{"compound": "LaRh(111) on CaF₂(110)", "method": "ML-r²SCAN+rVV10 with HSE06 band edges", "remark": "this method failed a lab check", "p-type barrier height [eV]": 7.1}
{"compound": "AlB2-type YSi₂(101̄0) on MoO₃(100)", "method": "ML-r²SCAN+rVV10 with HSE06 band edges", "remark": "this method failed a lab check", "p-type barrier height [eV]": 3.0}
{"compound": "AuSn₄(001) on CuSbS₂(001)", "method": "ML-r²SCAN+rVV10 with HSE06 band edges", "remark": "this method failed a lab check", "p-type barrier height [eV]": 1.0}
{"compound": "Cu₃Ge(001) on tetragonal HfO₂(100)", "method": "ML-r²SCAN+rVV10 with HSE06 band edges", "remark": "this method failed a lab check", "p-type barrier height [eV]": 3.7}
{"compound": "LaPb₃(100) on BaS₃(100)", "method": "ML-r²SCAN+rVV10 with HSE06 band edges", "remark": "this method failed a lab check", "p-type barrier height [eV]": 1.7}
{"compound": "TaRu(101) on K₃OI(100), fit 2", "method": "ML-r²SCAN+rVV10 with HSE06 band edges", "remark": "this method failed a lab check", "p-type barrier height [eV]": 2.4}
{"compound": "TaS₂(0001) on AgInSe₂(110)", "method": "ML-r²SCAN+rVV10 with HSE06 band edges", "remark": "this method failed a lab check", "p-type barrier height [eV]": 0.4}
{"compound": "Au(111) on ScPO₄(100)", "method": "ML-r²SCAN+rVV10 with HSE06 band edges", "remark": "this method failed a lab check", "p-type barrier height [eV]": 4.2}